Machine-learning estimates, not calculations

We ran surrogate r²SCAN on Te migration by the interstitial mechanism in La2O3 (space group P-3m1) (hexagonal, charge +2) and found that its migration barrier is 1.17 eV.
We ran estimated r²SCAN on V_Cd-mediated Ti_Cd diffusion in zinc-blende CdTe (space group F-43m) (2- charge state) and found that its migration barrier is 1.36 eV.
When V_Si-mediated Y_Si diffusion in 4H-SiC (space group P63mc) (neutral charge state) is calculated with ML-predicted HSE06, the migration barrier is 5.46 eV.
We ran ML-estimated r²SCAN on cadmium diffusing interstitially in rhombohedral LiTaO3 (space group R3c) (neutral charge state) and found that its migration barrier is 0.95 eV.
When gallium diffusing interstitially in rhombohedral LaAlO3 (space group R-3c) (3+ charge state) is calculated with ML-estimated r²SCAN, the migration barrier is 0.89 eV.
When V_Ag-mediated Zr_Ag diffusion in fcc Ag (space group Fm-3m) is calculated with surrogate r²SCAN, the migration barrier is 0.82 eV.
We ran estimated r²SCAN on tantalum diffusing interstitially in wurtzite AlN (space group P63mc) (3+ charge state) and found that its migration barrier is 1.84 eV.
We ran ML-r²SCAN on boron diffusing interstitially in polar orthorhombic HfO2 (space group Pca21) (1+ charge state) and found that its migration barrier is 1.18 eV.